The (11-23) surface of Pd20S7 (R-3) was studied in ML-r2SCAN+rVV10, where its surface energy equals 1.36 J/m^2. Eu on Cd's site in Cd2TeSe (P-4m2) (in the growth that favours it most) was studied in ML-r2SCAN+rVV10 with HSE06 band edges (remark: further charges may be stable), where its defect formation energy at mid-gap equals 1.23 eV. 1L-SnS2 contacted by NbN (100) was studied in ML-r2SCAN+rVV10 with HSE06 band edges (remark: this method failed a lab check), where its n-type SBH equals 0.23 eV. Within ML-r2SCAN with hybrid band edges, GaN covered by Ti0.8Zr0.2O2 (remark: a learned potential made the glass; this method failed a lab check) is found to have a CBO (insulator relative to the semiconductor) of 0.67 eV. Within ML-r²SCAN, LiMg6ScO8 (Fm-3m) is found to have a ΔEf of -3.02 eV atom⁻¹. Within ML-r2SCAN+rVV10 with HSE06 band edges, cubic CaO (100)/monoclinic LuTaO4 (010) is found to have a valence band step from the substrate to the film of 1.80 eV. Within ML-r2SCAN+U, LiNi4CrO6 (C2/m) is found to have a hole effective mass mh* of 3.5 m_0. A neutral Br-site vacancy in Fr3Bi2Br9 (P-3m1) (at the Br-rich extreme) was studied in ML-r2SCAN+rVV10, where its E_form equals 2.49 eV.